These calculated values have been blurred a little, so none is exact

## monoclinic HfO2, substitutional Si on the Hf site and the W_Hf substitutional defect side by side
approximate HSE06 results
transition level above valence band (-1/-2): 4.77 eV

## alpha-Al2O3 (space group R-3c), Ca_Al-N_O complex
approximate HSE06 results
remark: Ca_Al–N_O(+5) may not be converged; Ca_Al–N_O(+4) can rearrange into a lower defect; Ca_Al–N_O(+4) may not be converged; the host may rearrange around Ca_Al–N_O(+4)
transition level above valence band (+5/+4): 0.37 eV

## monoclinic Ga2O3, Hf on the Ga site paired with interstitial O
approximate HSE06 results
transition level for +2/+1 relative to the VBM: 0.58 eV

## 4H-SiC, substitutional Ga on the Si sublattice paired with a F interstitial
approximate HSE06 results
remark: at or just beyond a band edge in HSE06
transition level for +1/0 relative to the VBM: 0.18 eV

## monoclinic ZrO2, Ge on Zr's site next to La on Zr's site
approximate HSE06 results
remark: the host may rearrange around Ge_Zr–La_Zr(+1)
thermodynamic charge transition level (+1/0) from the valence band: -0.08 eV

## zircon, ZrSiO4, P on the Si site paired with Y replacing a Zr atom
approximate HSE06 results
transition level above valence band (0/-2): 5.82 eV